Surrogate-model predictions

1. diamond cubic Si, substitutional Mn dopant neighboring a substitutional As dopant (Mn_Si–As_Si): ML-DFT-HSE06 pair binding energy (positive means attraction) for neutral pair from neutral constituents 1.02 eV
2. 4H-SiC [P63mc], Ga on Si's site next to Ge on C's site: surrogate DFT-HSE06 pair binding energy (positive means attraction) for Ga_Si′ + Ge_C^{×} → (Ga_Si–Ge_C)′ -0.2 eV
3. sinoite (Si2N2O), Si-site P neighboring Si-site Mg (P_Si–Mg_Si): estimated DFT-HSE06 pair binding energy (positive means attraction) for Fermi level at the conduction band minimum -1.71 eV
4. monoclinic HfO2 [P21/c], As on Hf's site next to S on O's site: ML-estimated DFT-HSE06 pair binding energy (positive means attraction) for As_Hf^{•} + S_O^{×} → (As_Hf–S_O)^{•} 1.6 eV
5. zinc-blende InP [F-43m], F on P's site next to Ga on P's site: ML-estimated DFT-HSE06 pair binding energy (positive means attraction) for neutral pair from neutral constituents 1.59 eV
6. C [Fd-3m, cubic], N interstitial neighboring a substitutional Zn dopant (N_i–Zn_C): estimated DFT-HSE06 pair binding energy (positive means attraction) for neutral pair from neutral constituents 3.55 eV
7. w-AlN, Al-site Re neighboring Al-site Ga (Re_Al–Ga_Al): ML-predicted DFT-HSE06 pair binding energy (positive means attraction) for neutral pair from neutral constituents 0.02 eV
8. wurtzite BeO [P63mc], Cl on O's site next to interstitial F: ML-predicted DFT-HSE06 pair binding energy (positive means attraction) for Fermi level at the valence band maximum 0.42 eV
9. alpha-quartz GeO2 [P3_121, trigonal], C interstitial neighboring Ge-site P (C_i–P_Ge): estimated DFT-HSE06 pair binding energy (positive means attraction) for Fermi level in the middle of the gap -0.19 eV
10. zircon-type HfSiO4, Si-site Ag neighboring Si-site Ag (Ag_Si–Ag_Si): ML-predicted DFT-HSE06 pair binding energy (positive means attraction) for Ag_Si^{×} + Ag_Si^{×} → (Ag_Si–Ag_Si)^{×} 0.78 eV
11. α-GaN, Ga-site W neighboring Ga-site Be (W_Ga–Be_Ga): ML-DFT-HSE06 pair binding energy (positive means attraction) for Be_Ga′ + W_Ga^{•} → (Be_Ga–W_Ga)^{×} 0.59 eV
12. cubic Sc2O3, Sc-site B neighboring Sc-site As (B_Sc–As_Sc): ML-DFT-HSE06 pair binding energy (positive means attraction) for As_Sc′′ + B_Sc′′ → (As_Sc–B_Sc)′′′′ 0.91 eV
13. diamond-cubic Ge [Fd-3m], As on Ge's site next to interstitial vanadium (V, which isn't a vacancy): ML-estimated DFT-HSE06 pair binding energy (positive means attraction) for neutral pair from neutral constituents 0.44 eV
14. low quartz (SiO2), vanadium interstitial neighboring O-site N: ML-DFT-HSE06 pair binding energy (positive means attraction) for N_O^{×} + vanadium_i^{•} → (N_O–vanadium_i)^{•} 3.03 eV
15. zinc-blende Si0.5Ge0.5 [F-43m, cubic], Si-site C neighboring Si-site Be (C_Si–Be_Si), ordered mixed crystal: estimated DFT-HSE06 pair binding energy (positive means attraction) for neutral pair from neutral constituents -0.03 eV
16. rhombohedral AlLaO3 [R-3c, rhombohedral], La-site Zn neighboring O-site N (Zn_La–N_O): ML-DFT-HSE06 pair binding energy (positive means attraction) for Fermi level at the valence band maximum 1.46 eV
17. cubic Y2O3, Y-site Nb neighboring O-site I (Nb_Y–I_O): surrogate DFT-HSE06 pair binding energy (positive means attraction) for I_O^{•} + Nb_Y^{×} → (I_O–Nb_Y)^{•} 0.92 eV
18. anatase (TiO2), O-site Si neighboring Ti-site Mg (Si_O–Mg_Ti): ML-DFT-HSE06 pair binding energy (positive means attraction) for Fermi level at the conduction band minimum -0.54 eV
19. zinc-blende GaSb, H interstitial neighboring a C interstitial (H_i–C_i): ML-predicted DFT-HSE06 pair binding energy (positive means attraction) for C_i^{×} + H_i′ → (C_i–H_i)′ 1.49 eV
20. CuAu-I ordered In0.5Ga0.5As [P-4m2, tetragonal], In-site Ta neighboring As-site C (Ta_In–C_As), ordered mixed crystal: estimated DFT-HSE06 pair binding energy (positive means attraction) for C_As′ + Ta_In^{••} → (C_As–Ta_In)^{•} 0.6 eV
21. beta-Si3N4, H interstitial neighboring Si-site La (H_i–La_Si): surrogate DFT-HSE06 pair binding energy (positive means attraction) for La_Si′ + H_i^{•} → (La_Si–H_i)^{×} 1.61 eV
22. baddeleyite (ZrO2), O interstitial neighboring Zr-site Zn (O_i–Zn_Zr): ML-DFT-HSE06 pair binding energy (positive means attraction) for neutral pair from neutral constituents 1.49 eV
23. zinc-blende GaAs [F-43m], Lu on Ga's site next to interstitial As: surrogate DFT-HSE06 pair binding energy (positive means attraction) for Lu_Ga^{×} + As_i′ → (Lu_Ga–As_i)′ 0.36 eV
24. 2H-WSe2 [P6_3/mmc, hexagonal], Co interstitial neighboring Se-site I (Co_i–I_Se): ML-predicted DFT-HSE06 pair binding energy (positive means attraction) for neutral pair from neutral constituents -0.05 eV
25. ordered Hf0.5Zr0.5O2 [Pc, monoclinic], Hf-site Ta neighboring Hf-site Ta (Ta_Hf–Ta_Hf), ordered mixed crystal: ML-estimated DFT-HSE06 pair binding energy (positive means attraction) for Ta_Hf′′′ + Ta_Hf^{×} → (Ta_Hf–Ta_Hf)′′′ 0.42 eV
26. boron nitride (BN) [F$\bar{4}$3m], N-site O paired with B-site Zn: ML-predicted DFT-HSE06 pair binding energy (positive means attraction) for neutral pair from neutral constituents 6.41 eV
27. 2H-MoS2 [P63/mmc], Ga on Mo's site next to Nb on Mo's site: ML-predicted DFT-HSE06 pair binding energy (positive means attraction) for neutral pair from neutral constituents 0.16 eV
28. zincite (ZnO), K interstitial neighboring Zn-site Cu (K_i–Cu_Zn): ML-estimated DFT-HSE06 pair binding energy (positive means attraction) for Fermi level at the valence band maximum 0.01 eV
29. zinc-blende GaP [F-43m, cubic], C interstitial neighboring Ga-site Li (C_i–Li_Ga): ML-estimated DFT-HSE06 pair binding energy (positive means attraction) for Li_Ga′′ + C_i^{×} → (Li_Ga–C_i)′′ 0.8 eV
30. beta-Ga2O3 [C2/m], Nb on Ga's site next to Se on O's site: ML-DFT-HSE06 pair binding energy (positive means attraction) for Nb_Ga^{••} + Se_O^{••••} → (Nb_Ga–Se_O)^{••••••} -1.93 eV
31. sapphire (Al2O3), Al-site Sn neighboring Al-site Hf (Sn_Al–Hf_Al): estimated DFT-HSE06 pair binding energy (positive means attraction) for Fermi level at the valence band maximum -0.41 eV
32. ZrSiO4 [I41/amd], Re on Zr's site next to interstitial H: ML-predicted DFT-HSE06 pair binding energy (positive means attraction) for Re_Zr^{••} + H_i^{•} → (Re_Zr–H_i)^{•••} -0.66 eV